Machine-learning estimates, not calculations

Q: What does estimated r2SCAN give for vacancy-assisted Se on N sites (with V_N) in the +2 charge state in Si3N4 (P63/m) (β-phase)?
A: The migration barrier is 4.97 eV.